Machine-learning estimates, not calculations

compound	space group	system	theory	remark	result
β-Si3N4	-	Sr_Si substitution beside boron on the silicon site	surrogate HSE06	shallow levels aren't counted	-2/-3 transition level relative to the CBM (downward) 2.58 eV
HfZrO4	Pc	Be at a site normally held by Zr in the first coordination shell of Cu at an interstitial site, an ordered alloy	ML-estimated HSE06	shallow levels aren't counted	depth of the +2/+1 level below the CBM 4.83 eV